Surrogate-model predictions

* P21/c MoO2(10-1) on R-3 ZnPdF6(01-12): ML-estimated r2SCAN+rVV10 (remark: this method failed a lab check: work of separation) ideal work of separation (W_sep) 1.43 J/m^2
* tetragonal FePt(001)/C15 YRh2(111) junction: ML-estimated r2SCAN+rVV10 ideal work of separation (W_sep) 3.63 J/m^2
* tetragonal InGaP2(001) [zincblende (100)]/antifluorite Na2O(110) junction: ML-estimated r2SCAN+rVV10 ideal work of separation (W_sep) 1.54 J/m^2
* P4/mmm FeNi(001) on Fm-3m Cu(111): ML-estimated r2SCAN+rVV10 ideal work of separation (W_sep) 3.24 J/m^2
* Fm-3m Ag(110) on Fm-3m Au(110): ML-estimated r2SCAN+rVV10 ideal work of separation (W_sep) 2.9 J/m^2
* P63/mcm Ta5N6(0001) on P63/mmc Ti2AlC(0001): ML-estimated r2SCAN+rVV10 ideal work of separation (W_sep) 2.63 J/m^2
* fcc Ag(100)/tetragonal YB4(110) junction: ML-estimated r2SCAN+rVV10 ideal work of separation (W_sep) 2.3 J/m^2
* Mo(110)/W2B(101) (CuAl2 type) interface: ML-estimated r2SCAN+rVV10 (remark: this method has passed no lab check, and failed one on pairs that react) separation work 5.49 J/m^2
* chalcopyrite AgAlTe2(110)/zinc-blende AlSb(110) junction: ML-estimated r2SCAN+rVV10 ideal work of separation (W_sep) 1.13 J/m^2
* P63/mmc Dy(0001) on P63/mmc MnTe(10-10): ML-estimated r2SCAN+rVV10 (remark: this method failed a lab check: work of separation) ideal work of separation (W_sep) 1.73 J/m^2
* hexagonal MgB2(10-11)/hexagonal CdSe(10-10) junction: ML-estimated r2SCAN+rVV10 (remark: this method failed a lab check: work of separation) ideal work of separation (W_sep) 1.13 J/m^2
* hexagonal Ti2GaC(0001)/hexagonal Ru(10-11) junction: ML-estimated r2SCAN+rVV10 ideal work of separation (W_sep) 6 J/m^2
* cubic ZrO2(111)/monoclinic BaBiO3(001) junction: ML-estimated r2SCAN+rVV10 ideal work of separation (W_sep) 0.81 J/m^2
* orthorhombic Pd3Te2(010)/tetragonal Ti5Se4(110) junction: ML-estimated r2SCAN+rVV10 ideal work of separation (W_sep) 1.43 J/m^2
* AlB2-type YSi2(10-11)/tetragonal Zr5Te4(100) junction: ML-estimated r2SCAN+rVV10 ideal work of separation (W_sep) 1 J/m^2
* monoclinic ZrSe3(001)/cubic ScN(100) junction: ML-estimated r2SCAN+rVV10 ideal work of separation (W_sep) 0.6 J/m^2